Estimated by a model fitted to DFT

estimated r2SCAN run on bcc Ta, Y substituting Ta and migrating via a Ta vacancy finished: rate-limiting migration barrier = 1.09 eV
estimated r2SCAN run on tetragonal ZrO2, diffusing Te interstitials in charge state +2 finished: migration enthalpy = 1.58 eV
estimated HSE06 run on GaSb [F-43m], Hf hopping via vacancies, zinc-blende, on Ga's site, paired with a vacancy of Ga, charge +1 finished: energy barrier for diffusion (excluding formation) = 2.09 eV
ML-predicted HSE06 run on SnO2 [P42/mnm], W migration by the interstitial mechanism, rutile, charge +4 finished: migration enthalpy = 1.63 eV
ML-estimated r2SCAN run on SrTiO3, Re interstitial in the +3 charge state, tetragonal finished: migration enthalpy = 2.16 eV
ML-predicted r2SCAN run on SiC [F-43m], vacancy-mediated Cr diffusion, 3C, on C's site, paired with a vacancy of C, charge +2 finished: migration enthalpy = 6.16 eV
ML-predicted HSE06 run on rock-salt MgO, Sc_i carrying total charge +1 finished: migration enthalpy = 1.04 eV
ML-HSE06 run on BeO [P63mc], iron hopping via vacancies, wurtzite, on Be's site, paired with a vacancy of Be, charge -2 finished: hopping barrier for long-range diffusion = 2.12 eV
surrogate HSE06 run on AlN [P63mc], Ar_i carrying total charge 0, wurtzite finished: rate-limiting migration barrier = 1.14 eV
ML-estimated r2SCAN run on ZnSe, P atom at an interstitial site carrying total charge +3, zinc-blende finished: diffusion barrier = 1.47 eV
surrogate HSE06 run on wurtzite ZnO, vacancy-assisted Fe on Zn sites (with V_Zn) in the -1 charge state finished: kinetic barrier to long-range diffusion = 1.23 eV
surrogate r2SCAN run on LiTaO3 [R3c], +4 state of the Si interstitial, rhombohedral finished: migration barrier = 2.43 eV
ML-HSE06 run on C [Fd-3m], Si(i) [+2], diamond-cubic finished: long-range migration barrier = 2.74 eV
surrogate r2SCAN run on Al, Al-site Fe with an adjacent Al vacancy, fcc finished: kinetic barrier to long-range diffusion = 1.06 eV
ML-predicted r2SCAN run on GaAs, Cl_As–V_As pair [-1], zinc-blende finished: hopping barrier for long-range diffusion = 2.51 eV
surrogate r2SCAN run on θ-Al2O3, Ru on interstitial sites in the 0 charge state finished: migration barrier = 0.63 eV
ML-predicted HSE06 run on Si, vacancy-assisted W on Si sites (with V_Si) [-2], diamond-cubic finished: migration barrier = 2.08 eV
surrogate r2SCAN run on WC-type TaN, Ge on the N site paired with a N vacancy finished: migration energy = 5.12 eV
ML-estimated r2SCAN run on Pt, Be substituting Pt and migrating via a Pt vacancy, fcc finished: energy barrier for diffusion (excluding formation) = 0.81 eV
estimated r2SCAN run on NiSi2 [Fm-3m], Sr_Ni–V_Ni pair, fluorite-type finished: migration energy = 3.05 eV
ML-estimated r2SCAN run on MoS2, interstitially diffusing P with charge -1, bulk 2H finished: long-range migration barrier = 0.98 eV
surrogate HSE06 run on YOF [R-3m], Br interstitial carrying total charge +1, rhombohedral finished: migration barrier = 1.25 eV